Approximate values from a learned model for real and hypothetical materials.

* CsNa2P11 in P21: ML-HSE06 with spin-orbit coupling where it matters, averaged at 300 K, over all directions average hole effective mass (HSE06) 2.96 m₀
* monoclinic CaGe7N10 in Pc: ML-r²SCAN hole effective mass 4.5 m₀